Estimates from a network trained on simulations for materials that may not exist (not simulated directly)

ML-r²SCAN with HSE06 band edges predicts that oxygen-site phosphorus in Ag2VO2(AsO4) (space group P-1, #2) (remark: further charges may be stable) has a charge-state transition level (0/−) referenced to the VBM of 1.85 eV.
ML-HSE predicts that barium-site cesium in alpha-BaCu2Se2 (remark: further charges may be stable) has a charge-state transition level (0/−) referenced to the VBM of 0.00 eV.
ML-HSE gives a native fluorine interstitial in LuOF (space group P4/nmm, #129) (remark: further charges may be stable) a charge-state transition level (0/−) referenced to the VBM of 0.96 eV.
ML-HSE predicts that Na on Ba's site in Ba2Ge (space group Pnma) (remark: further charges may be stable) has a charge-state transition level (0/−) referenced to the VBM of 0.00 eV.
ML-HSE predicts that lanthanum-site europium in La2O2Te (space group I4/mmm, #139) (remark: further charges may be stable) has a charge-state transition level (0/−) referenced to the VBM of 0.97 eV.
ML-r²SCAN+rVV10 with HSE06 band edges predicts that antimony-site sulfur in Ca3SbCl3 (space group Pm-3m, #221) (remark: further charges may be stable) has a charge-state transition level (0/−) referenced to the VBM of 2.48 eV.
ML-HSE predicts that indium-site manganese in Ba2BiInSe5 (space group Cmc2_1, #36) (remark: further charges may be stable) has a charge-state transition level (0/−) referenced to the VBM of 0.21 eV.
ML-r²SCAN with HSE06 band edges predicts that oxygen-site arsenic in β-ZnC2O4 (remark: further charges may be stable) has a charge-state transition level (0/−) referenced to the VBM of 2.88 eV.